Surrogate-model predictions

- P21/m ZrTe3(001) on Cmc21 BaZnF4(010): ML-estimated r2SCAN+rVV10 (remark: this method failed a lab check: work of separation) work of separation 0.2 J/m²
- hexagonal TiB2(10-11)/orthorhombic YGe(001) interface: ML-estimated r2SCAN+rVV10 work of separation 2.1 J/m²
- tetragonal NbIr(101)/cubic LaSn3(110) interface: ML-estimated r2SCAN+rVV10 work of separation 2.6 J/m²
- Pm-3m HoHg(110) on I-42d CuBSe2(103): ML-estimated r2SCAN+rVV10 (remark: this method failed a lab check: work of separation) work of separation 2 J/m²